Machine-learning estimates for materials that may not exist (not calculations).

## interface between V (110) and rock salt-type TiC (001)
ML-r2SCAN+rVV10 results
remark: this method failed a lab check
work of separation W$_{sep}$: 4.19 J/m²

## interface between CuPd (110) and rock salt-type CaO (001)
ML-r2SCAN+rVV10 results
remark: this method failed a lab check
work of separation W$_{sep}$: 1.11 J/m²

## interface between Rh (001) and anti-CdI2-type Ta$_{2}$C (0001)
ML-r2SCAN+rVV10 results
remark: this method failed a lab check
work of separation W$_{sep}$: 6.47 J/m²

## interface between Fe (110) and rock salt-type MgO (110)
ML-r2SCAN+rVV10 results
remark: this method failed a lab check
work of separation W$_{sep}$: 2.28 J/m²

## interface between NiAl (110) and β-YF3-type YF$_{3}$ (001)
ML-r2SCAN+rVV10 results
remark: this method failed a lab check
work of separation W$_{sep}$: 0.69 J/m²

## interface between Pd (001) and Fe2P-type Pd$_{2}$Si (11$\bar{2}$1)
ML-r2SCAN+rVV10 results
remark: this method failed a lab check
work of separation W$_{sep}$: 3.72 J/m²

## CuAu(101) on La2SiO5(100) (X1 oxyorthosilicate structure)
ML-r2SCAN+rVV10 results
remark: this method failed a lab check
work of separation W$_{sep}$: 0.89 J/m²

## interface between Pt (111) and FeB-type TiSi (210)
ML-r2SCAN+rVV10 results
remark: this method failed a lab check
work of separation W$_{sep}$: 4.55 J/m²

## Co(0001) on KBr(110) (rock salt structure)
ML-r2SCAN+rVV10 results
remark: this method failed a lab check
work of separation W$_{sep}$: 0.52 J/m²

## interface between Be (0001) and Sn-terminated orthorhombic perovskite-type SrSnO$_{3}$ (010)
ML-r2SCAN+rVV10 results
remark: this method failed a lab check
work of separation W$_{sep}$: 2.08 J/m²

## V(110) on PdCoO2(01−12) (delafossite structure)
ML-r2SCAN+rVV10 results
remark: this method failed a lab check
work of separation W$_{sep}$: 4.42 J/m²

## interface between Ag (001) and spinel-type MgGa$_{2}$O$_{4}$ (001)
ML-r2SCAN+rVV10 results
remark: this method failed a lab check
work of separation W$_{sep}$: 0.74 J/m²

## interface between Sr (111) and Mo-terminated CuAl2-type Mo$_{2}$B (001)
ML-r2SCAN+rVV10 results
remark: this method failed a lab check
work of separation W$_{sep}$: 2.05 J/m²

## TiAl(101) on B2O3(01−11) (trigonal boria structure)
ML-r2SCAN+rVV10 results
remark: this method failed a lab check
work of separation W$_{sep}$: 0.57 J/m²

## interface between Pt (111) and rock salt-type TiC (110)
ML-r2SCAN+rVV10 results
remark: this method failed a lab check
work of separation W$_{sep}$: 4.93 J/m²

## Pt3Sn(111) on VSi2(11−21) (C40 structure)
ML-r2SCAN+rVV10 results
remark: this method failed a lab check
work of separation W$_{sep}$: 3.43 J/m²